Properties predicted by machine learning:

ML-r2SCAN predicts that ordered PdIn₀.₅Ga₀.₅ (space group P4/mmm, no. 123) has a lowest principal unscreened plasma frequency of 6.85 eV.